melt-quenched amorphous Y0.47Si0.29Ta0.24O1.885; ML-DFT (r2SCAN) (remark: a learned potential made the glass); form. energy -3.3 eV atom⁻¹
Zr3Pt on amorphous HfO2 with 4.5 O/nm² between them; ML-DFT (r2SCAN) (remark: a learned potential made the glass); unrelaxed work of adhesion 3.8 J/m²
ML MoSSe (Se side down)/As(01-12); ML-r²SCAN+rVV10; rigid work of separation 0.4 J/m²
melt-quenched amorphous Hf0.56Al0.28Ta0.09La0.07O1.87; ML-DFT (r2SCAN) (remark: a learned potential made the glass); static relative permittivity 17